Estimates for ideal, clean interfaces

Task: estimate the estimated r2SCAN+rVV10 result for the Y2BiO2(101)/ZrW2(110) interface.
Answer: work per unit area to separate the interface into two free surfaces 2.5 J/m²

Task: estimate the estimated r2SCAN+rVV10 result for Fm-3m Pt(110) on R32 Ni3Se2(01-12).
Answer: work per unit area to separate the interface into two free surfaces 2.5 J/m²

Q: What does estimated r2SCAN+rVV10 give for Fm-3m Ag(110) on Fm-3m Co2MnGe(100)?
A: The work per unit area to separate the interface into two free surfaces is 2.9 J/m².

Task: estimate the estimated r2SCAN+rVV10 result for P4/mmm TiAl(001) on Fm-3m LuS(100).
Answer: work per unit area to separate the interface into two free surfaces 2.3 J/m²

Task: estimate the estimated r2SCAN+rVV10 result for Fm-3m Rh(111) on P63/mmc Ti2GaC(0001).
Answer: work per unit area to separate the interface into two free surfaces 6.1 J/m²

Task: estimate the estimated r2SCAN+rVV10 result for the Cr3Si(111)/Ta2GaC(0001) interface.
Answer: work per unit area to separate the interface into two free surfaces 5.7 J/m²

Q: What does estimated r2SCAN+rVV10 give for the MnAl(001)/ZrTe(11-20) interface?
A: The work per unit area to separate the interface into two free surfaces is 2.3 J/m².

Q: What does estimated r2SCAN+rVV10 give for the MgAu(110)/V2C(010) interface?
A: The work per unit area to separate the interface into two free surfaces is 2.7 J/m².

Task: estimate the estimated r2SCAN+rVV10 result for Fm-3m Pt(100) on P6/mmm HfB2(11-20).
Answer: work per unit area to separate the interface into two free surfaces 5.6 J/m²

Q: What does estimated r2SCAN+rVV10 give for the W2C(010)/GdAlO3(110) interface (remark: this method failed a lab check: work of separation)?
A: The work per unit area to separate the interface into two free surfaces is 2.6 J/m².

Q: What does estimated r2SCAN+rVV10 give for the Sr2GeSe4(100)/NdAlO3(11-20) interface?
A: The work per unit area to separate the interface into two free surfaces is 0.6 J/m².

Q: What does estimated r2SCAN+rVV10 give for the Pt(111)/InSb(100) interface (remark: this method failed a lab check: work of separation)?
A: The work per unit area to separate the interface into two free surfaces is 2.5 J/m².

Task: estimate the estimated r2SCAN+rVV10 result for the Fe(111)/ScTe(10-13) interface.
Answer: work per unit area to separate the interface into two free surfaces 2.8 J/m²

Task: estimate the estimated r2SCAN+rVV10 result for the ScAl3(110)/Be(10-11) interface.
Answer: work per unit area to separate the interface into two free surfaces 2.6 J/m²

Q: What does estimated r2SCAN+rVV10 give for the hexagonal Co(10-10)/ThTe(111) interface?
A: The work per unit area to separate the interface into two free surfaces is 3 J/m².

Q: What does estimated r2SCAN+rVV10 give for the ThCl4(001)/Sr3As4(110) interface?
A: The work per unit area to separate the interface into two free surfaces is 0.7 J/m².

Q: What does estimated r2SCAN+rVV10 give for the PtSe2(0001)/BP(111)A interface (remark: this method failed a lab check: work of separation)?
A: The work per unit area to separate the interface into two free surfaces is 0.9 J/m².

Task: estimate the estimated r2SCAN+rVV10 result for P4/mbm V3B2(110) on Fm-3m Ag(100).
Answer: work per unit area to separate the interface into two free surfaces 3.2 J/m²

Task: estimate the estimated r2SCAN+rVV10 result for P-6m2 LiPd(10-11) on P63/mmc PdTe(0001).
Answer: work per unit area to separate the interface into two free surfaces 2.3 J/m²

Q: What does estimated r2SCAN+rVV10 give for the K(100)/CoPt(100) interface?
A: The work per unit area to separate the interface into two free surfaces is 1.7 J/m².

Task: estimate the estimated r2SCAN+rVV10 result for Cmmm BiTi8O7(010) on Pm-3m LaPd3(111).
Answer: work per unit area to separate the interface into two free surfaces 1.9 J/m²

Task: estimate the estimated r2SCAN+rVV10 result for P213 RhSi(110) on R-3 CaSnO3(10-14) (remark: this method failed a lab check: work of separation).
Answer: work per unit area to separate the interface into two free surfaces 1.6 J/m²

Q: What does estimated r2SCAN+rVV10 give for Cmcm Pd3Te2(010) on Fm-3m TbN(100) (remark: this method failed a lab check: work of separation)?
A: The work per unit area to separate the interface into two free surfaces is 1.7 J/m².

Q: What does estimated r2SCAN+rVV10 give for the ScRh3(110)/cubic CdSe(110) interface (remark: this method failed a lab check: work of separation)?
A: The work per unit area to separate the interface into two free surfaces is 2 J/m².

Q: What does estimated r2SCAN+rVV10 give for the MnPd(001)/Mo(100) interface?
A: The work per unit area to separate the interface into two free surfaces is 4.4 J/m².

Task: estimate the estimated r2SCAN+rVV10 result for Ag(111) in contact with Ta-terminated ε-Fe2N-structured Ta2N(0001) (remark: this method has passed no lab check, and failed one on pairs that react).
Answer: reversible work per unit area to separate the interface into two free surfaces 3.2 J/m²

Q: What does estimated r2SCAN+rVV10 give for the Mg(10-10)/LaRu2(111) interface?
A: The work per unit area to separate the interface into two free surfaces is 2.1 J/m².

Task: estimate the estimated r2SCAN+rVV10 result for Fm-3m NbC(100) on I-43d Y2C3(100).
Answer: work per unit area to separate the interface into two free surfaces 1.7 J/m²

Q: What does estimated r2SCAN+rVV10 give for the Cr(110)/As2Se3(010) interface (remark: this method failed a lab check: work of separation)?
A: The work per unit area to separate the interface into two free surfaces is 2.3 J/m².

Q: What does estimated r2SCAN+rVV10 give for the GdSb(100)/Be(10-11) interface?
A: The work per unit area to separate the interface into two free surfaces is 1.6 J/m².

Q: What does estimated r2SCAN+rVV10 give for the ScAs(100)/Be(10-11) interface?
A: The work per unit area to separate the interface into two free surfaces is 1.4 J/m².

Q: What does estimated r2SCAN+rVV10 give for P43212 ZnP2(001) on I4/mmm CaO2(001)?
A: The work per unit area to separate the interface into two free surfaces is 0.6 J/m².